Q: What does ML-r2SCAN+rVV10 give for amorphous Al42Zn27Si16As15 oxide (remark: a learned potential made the glass)?
A: The formation energy relative to the pure elements is -2.53 eV/atom.

Task: estimate the ML-r2SCAN+rVV10 result for amorphous Zr58Al30Si12 oxide (remark: a learned potential made the glass).
Answer: formation energy relative to the pure elements -3.45 eV/atom

Q: What does ML-r2SCAN+rVV10 give for non-crystalline Ag6Sb28Se66 (remark: a learned potential made the glass)?
A: The formation energy relative to the pure elements is -0.10 eV/atom.

Task: estimate the ML-r2SCAN+rVV10 result for non-crystalline 71.9SiO2·12.4B2O3·15.7SrO (remark: a learned potential made the glass).
Answer: formation energy relative to the pure elements -2.94 eV/atom

Task: estimate the ML-r2SCAN+rVV10 result for amorphous Al73La27 oxide (remark: a learned potential made the glass).
Answer: formation energy relative to the pure elements -3.40 eV/atom

Task: estimate the ML-r2SCAN+rVV10 result for non-crystalline 40.4Ta2O5·35.1Bi2O3·24.6HfO2 (remark: a learned potential made the glass).
Answer: formation energy relative to the pure elements -2.59 eV/atom

Q: What does ML-r2SCAN+rVV10 give for non-crystalline Si5N42O53 (2.116 g/cc) (remark: a learned potential made the glass)?
A: The formation energy relative to the pure elements is -0.76 eV/atom.

Q: What does ML-r2SCAN+rVV10 give for non-crystalline 32.5Bi2O3·41.1SrO·26.5HfO2 (remark: a learned potential made the glass)?
A: The formation energy relative to the pure elements is -2.36 eV/atom.

Q: What does ML-r2SCAN+rVV10 give for amorphous Hf57Al32Cu11 oxide (remark: a learned potential made the glass)?
A: The formation energy relative to the pure elements is -3.39 eV/atom.

Task: estimate the ML-r2SCAN+rVV10 result for amorphous Ge20As16Sb18Se46 (remark: a learned potential made the glass).
Answer: formation energy relative to the pure elements -0.10 eV/atom

Q: What does ML-r2SCAN+rVV10 give for amorphous Si95Pb5 oxide (remark: a learned potential made the glass)?
A: The formation energy relative to the pure elements is -2.93 eV/atom.

Task: estimate the ML-r2SCAN+rVV10 result for non-crystalline Si0.89Hf0.11O1.769N0.154 (remark: a learned potential made the glass).
Answer: formation energy relative to the pure elements -2.85 eV/atom

Task: estimate the ML-r2SCAN+rVV10 result for non-crystalline 56SiO2·26BaO·18MgO (remark: a learned potential made the glass).
Answer: formation energy relative to the pure elements -3.11 eV/atom

Q: What does ML-r2SCAN+rVV10 give for non-crystalline Si18Sb8Te25Se49 (remark: a learned potential made the glass)?
A: The formation energy relative to the pure elements is -0.20 eV/atom.

Q: What does ML-r2SCAN+rVV10 give for non-crystalline Ge7C31Te62 (remark: a learned potential made the glass)?
A: The formation energy relative to the pure elements is 0.06 eV/atom.

Task: estimate the ML-r2SCAN+rVV10 result for amorphous Hf64Mg29Lu7 oxide (remark: a learned potential made the glass).
Answer: formation energy relative to the pure elements -3.56 eV/atom